{"compound": "amorphous Mo-Zr-Y-Al alloy (31 at.% Zr, 16 at.% Y and 16 at.% Al, balance Mo)", "method": "ML-DFT-r2SCAN", "remark": "a learned potential made the glass", "mean bond length [Å]": 3.095}
{"compound": "a-Hf22.5W10.4Al2.9O32.1N32.1", "method": "ML-r2SCAN+rVV10", "remark": "a learned potential made the glass", "mean bond length [Å]": 2.088}
{"compound": "a-Te-Si-Ga (19 at.% Si and 8 at.% Ga, balance Te)", "method": "ML-r2SCAN+rVV10", "remark": "a learned potential made the glass", "mean bond length [Å]": 2.615}
{"compound": "amorphous Sn63W17Ag12In8 oxide", "method": "ML-r2SCAN+rVV10", "remark": "a learned potential made the glass", "mean bond length [Å]": 2.097}